| Formula | Symmetry | System | Functional | Remark | Result |
|---|---|---|---|---|---|
| C$_{16}$H$_{10}$O$_6$ | #14 | - | ML-PBE0 | without LO-TO splitting | ω$_{max}$(Γ) 3250 1/cm |
| MnCo$_2$GeSe$_2$S$_2$ | #3 | - | ML-r2SCAN and PBEsol+U | - | ε(0) 16.1 |
| Zr4MnGa8Te3 | P321 | - | ML-DFT (r2SCAN) | - | plasma energy ħω_p 2.88 eV |
| Ca5Cd3As4P4Pt12 | P21/c | - | ML-DFT (r2SCAN) | without LO-TO splitting | ω$_{max}$(Γ) 395 1/cm |
| Pd(111) on HfC(001) (rock salt structure) | - | - | ML-r2SCAN+rVV10 | this method failed a lab check | interfacial cleavage energy 3.27 J/m² |
| ordered Si$_{0.75}$Sn$_{0.25}$ | #223 | (110) facet | ML-r2SCAN+rVV10 | - | work function φ 4.56 eV |
| PtGeS3 | C2/m | Pt vacancy | ML-r2SCAN+rVV10 with HSE06 band edges | further charges may be stable | (0/1−) acceptor level above the valence band 0.74 eV |
| Al2CTe | I-42d | at 300 K | ML-DFT (r2SCAN) | - | monoisotopic lattice thermal conductivity 22.6 W m-1 K-1 |
| SnVO$_3$ | #167 | - | ML-DFT-PBEsol | - | estimated bandgap energy 0.00 eV |
| Cr$_3$Te$_8$PtAu | #22 | - | ML-hybrid DFT (HSE06) | - | estimated bandgap energy 0.00 eV |
| C11H11ClO3 | P21 | - | ML-r2SCAN+rVV10 | - | estimated bandgap energy 3.54 eV |
| In0.5Ga0.5P/Al0.4375Ga0.5625As on GaAs0.875Sb0.125(001) | - | - | ML-HSE06 with spin–orbit coupling | this method failed a lab check | barrier height for electrons going from the first layer to the second layer 0.20 eV |
| RhSn$_2$ deposited on 4H-SiC (0001) | - | - | ML-DFT (r2SCAN) | - | γ$_{int}$ 1.48 J/m² |
| nitrogen in molybdenum at 600 K | - | - | ML-DFT (r2SCAN) | - | Gibbs free energy of grain boundary segregation -2.15 eV |
| Cu2CdGeSeS3 | Cm, No. 8 | - | ML-GW (G₀W₀@HSE06) | - | estimated bandgap energy 1.36 eV |
| Mn24W32C39 | R3m | - | ML-DFT (r2SCAN) | - | estimated bandgap energy 0.00 eV |
| interface between a-Ti$_{0.6}$Al$_{0.4}$O$_{1.31}$N$_{0.33}$ and GaN | - | - | ML-r2SCAN with hybrid band edges | a learned potential made the glass; this method failed a lab check | CBO (barrier for electrons) 0.67 eV |
| Ta$_5$Zn | #65 | (Zn_Ta + Ta_Zn) defect complex, charge: 0 | ML-DFT (r2SCAN) | - | formation energy of a close antisite pair 0.37 eV |
| magnesium selenite | #62 | Al$_{\mathrm{Mg}}$, defect formation energy minimized over growth conditions | ML-r2SCAN with HSE06 band edges | further charges may be stable | formation energy (E$_F$ = E$_g$/2) 1.88 eV |
| LaNiInIrO6 | P21 | - | ML-r2SCAN+U | - | E$_f$ -1.97 eV atom⁻¹ |
| glassy 73TiO$_2$·27SiO$_2$ | - | - | ML-r2SCAN+rVV10 | a learned potential made the glass | Young's modulus 95 GPa |
| NaH (100) [Fm-3m]/Bi$_2$MgO$_6$ (110) [P4$_2$/mnm] heterostructure | - | - | ML-r2SCAN+rVV10 with HSE06 band edges | - | barrier height for holes going from the film to the substrate 0.91 eV |
| interface between a-Al$_{0.5}$Ca$_{0.5}$O$_{0.91}$N$_{0.23}$ and InAs | - | - | ML-r2SCAN with hybrid band edges | a learned potential made the glass; this method failed a lab check | CBO (barrier for electrons) 2.94 eV |
| rhodium in copper at 650 K | - | - | ML-DFT (r2SCAN) | - | Gibbs free energy of grain boundary segregation -0.13 eV |